A fitted model's guesses for possibly hypothetical materials (not simulated directly)

- SrY2Ge4O12 (P4/nbm, #125), neutral oxygen-site vacancy (VO), μ_O at the O-rich limit: ML-r2SCAN formation energy 3.7 eV